To the reader: each result here is what a machine-learned model estimates the named functional would give, not a calculation or measurement. Some random noise has been added.

Property: work of separation (relaxed separated slabs minus the joined interface, per unit area, with the impurity on its preferred side); system: the Sb(0001)/La2SiO5(100) stack with 1.9 atoms/nm² of carbon between the layers (remark: this method failed a lab check: a work of adhesion's change between two substrates); estimated r²SCAN+rVV10 value: 0.6 J/m^2.
Result for a layer of Sn(100) on a substrate of B-ended HfB2(0001) with an amount of chlorine equivalent to 0.40 ML sandwiched between them (remark: this method has passed no lab check, and failed one on pairs that react), estimated r²SCAN+rVV10 level, relaxed film-substrate work of separation: 1.2 J/m^2.
The estimated hybrid DFT (HSE06) prediction for the binding energy Eb (neutral pair from neutral constituents, positive if bound) of the Ag(Ga)–N(As) center in GaAs is 0.8 eV.
The predicted interstitial binding energy (relative to the existing neutral cluster and a distant neutral interstitial, positive if bound) for one palladium atom in an interstitial position trapped by a single AlV defect in diamond cubic Si, using estimated hybrid DFT (HSE06), is 3.2 eV.
